Estimates, from a fitted model

For each compound: ML-estimated E_g [eV]; ML-estimated Debye temperature [K]; ML-estimated highest zone-centre phonon frequency [cm⁻¹]
DySbF₈ 5.89 282 720
TaDySr₂O₆ 4.53 427 810
Mg0.13Ga1.87O3 5.09 560 770
NaCu₂O₀.₄S₁.₆ 1.33 276 460
Sr₂Ni₀.₂₄Ba₀.₇₆TeO₆ 3.52 371 760
Ag₅KP₂S₈ 2.56 204 560
W₂Mn₂O₇ 2.19 387 810
Mg₀.₇₆Cu₀.₂₄O 2.00 728 560